Machine-learning estimates, not calculations

Task: estimate the surrogate r2SCAN+rVV10 result for the Os(0001)/anti-rutile-type Ti$_2$N(110) interface (remark: this method has passed no lab check, and failed one on pairs that react).
Answer: W$_{sep}$ 4.16 J m-2

Task: estimate the surrogate r2SCAN+rVV10 result for rhombohedral Ga$_2$O$_3$(01$\bar{1}$2)/FeSe$_2$(010).
Answer: W$_{sep}$ 0.99 J m-2

Task: estimate the surrogate r2SCAN+rVV10 result for MoSe$_2$(0001)/ilmenite-type CaSnO$_3$(01$\bar{1}$2).
Answer: W$_{sep}$ 0.42 J m-2

Task: estimate the surrogate r2SCAN+rVV10 result for Pd(100)/In(101).
Answer: W$_{sep}$ 3.55 J m-2

Task: estimate the surrogate r2SCAN+rVV10 result for LaSn$_3$(110)/Li$_2$Se(110) (remark: this method failed a lab check: work of separation).
Answer: W$_{sep}$ 0.56 J m-2

Q: What does surrogate r2SCAN+rVV10 give for AlB2-type YSi$_2$(11$\bar{2}$0)/CaMg$_2$N$_2$(0001) (remark: this method failed a lab check: work of separation)?
A: The W$_{sep}$ is 0.91 J m-2.

Task: estimate the surrogate r2SCAN+rVV10 result for F-43m ZnSe(100) on Fddd RuAl2(001).
Answer: W$_{sep}$ 1.1 J m-2

Task: estimate the surrogate r2SCAN+rVV10 result for Cu$_3$Al(100)/TlInSe$_2$(110) (remark: this method failed a lab check: work of separation).
Answer: W$_{sep}$ 1.05 J m-2

Q: What does surrogate r2SCAN+rVV10 give for Pa-3 PdAs2(110) on I41md TaAs(101)?
A: The W$_{sep}$ is 2.68 J m-2.

Q: What does surrogate r2SCAN+rVV10 give for the AgMg(110)/rock salt-type LiF(110) interface (remark: this method failed a lab check: a work of adhesion's change between two substrates)?
A: The W$_{sep}$ is 0.68 J m-2.

Q: What does surrogate r2SCAN+rVV10 give for Fd-3m ScNi2(100) on P4/mbm Nb3Si2(100)?
A: The W$_{sep}$ is 4.52 J m-2.

Q: What does surrogate r2SCAN+rVV10 give for Pm-3m MgPd(100) on P-3m1 Ti2O(10-10)?
A: The W$_{sep}$ is 4.14 J m-2.